Neither calculated nor measured, every value below is a machine-learned model's estimate of what the named method would find. Some random noise has been added.

Modelling Mn at an interstitial site added to the Se4V complex in diamond-cubic germanium (Fd-3m) with ML-estimated HSE06, one finds that the capture energy (drop in energy on adding one neutral interstitial to the neutral cluster) is 1.6 eV.
For a vacancy with two Be and two Te on neighbouring lattice sites in Si, the ML-estimated HSE06 total complex binding energy (summed formation energies of the neutral constituents minus that of the neutral cluster) is 9.0 eV.
Entry for a fluorine–oxygen defect pair (F_Ge–O_Si) in zinc-blende SiGe (F-43m, ordered alloy structure): ML-estimated HSE06 binding energy (positive if they attract) (between neutral defects) = 2.28 eV.
The entry for a nearest-neighbor O_i–Ru_i pair in diamond-cubic Ge records the ML-estimated HSE06 binding energy (positive if they attract) (between neutral defects) as about 0.57 eV.
Applied to the complex formed when Cl at an interstitial site joins the AlV complex in diamond-cubic Ge (Fd-3m), ML-estimated HSE06 gives the neutral-interstitial binding energy as 2.8 eV.
When a vacancy of Ge next to interstitial Al in zinc-blende SiGe (F-43m, an ordered alloy) is treated with ML-estimated HSE06, the Eb (energy released on pairing) for neutral pair from neutral constituents is 4.5 eV.
If you need the binding energy (positive if they attract) (between neutral defects) for a Sr-on-Si substitution paired with C in an interstitial position (Sr_Si–C_i) in zincblende Si0.5Ge0.5 (atomically ordered alloy), ML-estimated HSE06 gives 1.0 eV.
Method: ML-estimated HSE06; property: binding energy (neutral pair from neutral constituents, energy cost of separating the pair); structure: a bromine–magnesium defect pair (Br_Si–Mg_Ge) in zincblende SiGe (F-43m, #216, an ordered alloy); value: 3.00 eV.
Property: neutral-interstitial binding energy; system: an interstitial Ti atom held at the dopant-decorated vacancy Sn4V in Ge; ML-estimated HSE06 value: 1.9 eV.
